Estimated by a model fitted to DFT

{"compound": "diamond cubic Si", "system": "Mn–Mn defect pair (Mn_i–Mn_i)", "method": "ML-predicted hybrid DFT (HSE06)", "binding energy (positive if they attract) (Mn_i(0) + Mn_i(0) → Mn_i–Mn_i(0)) [eV]": 1.13}
{"compound": "4H-SiC", "space_group": "P63mc", "system": "Zn–Ge defect pair (ZnC–GeSi)", "method": "surrogate hybrid DFT (HSE06)", "remark": "shallow levels aren't counted", "transition level above valence band (0/-1) [eV]": 1.24}
{"compound": "hafnon (HfSiO4)", "system": "Mn–Ag defect pair (Mn_i–Ag_Hf)", "method": "estimated hybrid DFT (HSE06)", "binding energy (positive if they attract) (Ag_Hf(-3) + Mn_i(0) → Ag_Hf–Mn_i(-3)) [eV]": 0.72}
{"compound": "α-quartz SiO2", "space_group": "P3221", "system": "Re on Si's site next to S on O's site", "method": "surrogate hybrid DFT (HSE06)", "binding energy (positive if they attract) (Re_Si(+2) + S_O(+1) → Re_Si–S_O(+3)) [eV]": -0.04}
{"compound": "β-Si3N4", "system": "vacancy–Sc defect pair (VSi–ScSi)", "method": "surrogate hybrid DFT (HSE06)", "binding energy (positive if they attract) (Sc_Si(-1) + v_Si(-1) → Sc_Si–v_Si(-2)) [eV]": 0.35}
{"compound": "alpha-Ge", "system": "Br–Al defect pair (BrGe–AlGe)", "method": "surrogate hybrid DFT (HSE06)", "binding energy (positive if they attract) (Al_Ge(-1) + Br_Ge(+2) → Al_Ge–Br_Ge(+1)) [eV]": 1.17}
{"compound": "m-HfO2", "system": "N–Sc defect pair (N_i–Sc_Hf)", "method": "ML-estimated hybrid DFT (HSE06)", "remark": "shallow levels aren't counted", "transition level above valence band (+2/+1) [eV]": 1.41}
{"compound": "cubic GaAs", "system": "C–Lu defect pair (C_i–Lu_Ga)", "method": "surrogate hybrid DFT (HSE06)", "binding energy (positive if they attract) (between neutral defects) [eV]": 0.39}
{"compound": "ordered Hf0.5Zr0.5O2", "space_group": "Pc", "system": "Fe–Zn defect pair (Fe_i–Zn_Zr), chemically ordered alloy", "method": "ML-predicted hybrid DFT (HSE06)", "binding energy (positive if they attract) (between neutral defects) [eV]": 5.55}
{"compound": "molybdenite (MoS2)", "space_group": "P63/mmc", "system": "H–Y defect pair (H_i–Y_Mo)", "method": "ML-predicted hybrid DFT (HSE06)", "binding energy (positive if they attract) (Fermi level at the valence band's top) [eV]": 0.86}
{"compound": "Si2N2O", "space_group": "Cmc21", "system": "O on N's site next to interstitial Na", "method": "ML-predicted hybrid DFT (HSE06)", "binding energy (positive if they attract) (O_N(-1) + Na_i(-1) → O_N–Na_i(-2)) [eV]": 2.08}
{"compound": "argutite (GeO2)", "system": "Sn–N defect pair (SnGe–NO)", "method": "ML-predicted hybrid DFT (HSE06)", "binding energy (positive if they attract) (N_O(0) + Sn_Ge(0) → N_O–Sn_Ge(0)) [eV]": -0.12}
{"compound": "zinc-blende InP", "space_group": "F-43m", "system": "C on P's site next to Fe on In's site", "method": "estimated hybrid DFT (HSE06)", "binding energy (positive if they attract) (Fermi level at the valence band's top) [eV]": 0.22}
{"compound": "LaAlO3", "space_group": "R-3c", "system": "W migration by the interstitial mechanism, rhombohedral, charge +4", "method": "ML-DFT (r2SCAN)", "migration barrier [eV]": 2.56}
{"compound": "θ-Al2O3", "space_group": "C2/m", "system": "vacancy of Al next to a vacancy of Al", "method": "estimated hybrid DFT (HSE06)", "binding energy (positive if they attract) (v_Al(0) + v_Al(+1) → v_Al–v_Al(+1)) [eV]": 0.85}
{"compound": "wurtzite AlN", "space_group": "P63mc", "system": "La on Al's site next to interstitial C", "method": "surrogate hybrid DFT (HSE06)", "remark": "shallow levels aren't counted", "transition level above valence band (+4/+2) [eV]": 0.85}
{"compound": "diamond (C)", "system": "Be–Ge defect pair (Be_i–Ge_C)", "method": "estimated hybrid DFT (HSE06)", "remark": "shallow levels aren't counted", "transition level above valence band (+1/0) [eV]": 3.26}
{"compound": "alpha-SnO", "space_group": "P4/nmm", "system": "vacancy–Ti defect pair (VSn–TiSn)", "method": "ML-hybrid DFT (HSE06)", "binding energy (positive if they attract) (between neutral defects) [eV]": 0.21}
{"compound": "InGaZnO4", "space_group": "P2/m", "system": "La–B defect pair (LaIn–BIn), chemically ordered alloy", "method": "surrogate hybrid DFT (HSE06)", "binding energy (positive if they attract) (between neutral defects) [eV]": 0.41}
{"compound": "monoclinic ZrO2", "space_group": "P21/c", "system": "K–Se defect pair (K_i–Se_O)", "method": "ML-hybrid DFT (HSE06)", "remark": "shallow levels aren't counted", "transition level above valence band (+1/-1) [eV]": 5.01}
{"compound": "2H-WSe2", "system": "Co–C defect pair (Co_i–C_i)", "method": "ML-estimated hybrid DFT (HSE06)", "binding energy (positive if they attract) (C_i(0) + Co_i(+1) → C_i–Co_i(+1)) [eV]": 0.62}
{"compound": "cubic BN", "system": "Mn–O defect pair (Mn_i–O_N)", "method": "ML-hybrid DFT (HSE06)", "binding energy (positive if they attract) (O_N(+1) + Mn_i(+2) → O_N–Mn_i(+3)) [eV]": -1.86}
{"compound": "hexagonal La2O3", "system": "interstitial Zr (Zr_i) diffusion, +4 charge state", "method": "estimated DFT (r2SCAN)", "migration barrier [eV]": 1.74}
{"compound": "rock-salt MgO", "system": "vacancy-mediated As diffusion on the O sublattice, +3 charge state", "method": "ML-predicted hybrid DFT (HSE06)", "migration barrier [eV]": 2.57}